Ti2N on ZnS(001) | ML-r²SCAN with HSE06 band edges (remark: this method failed a lab check) | hole barrier: 2.30 eV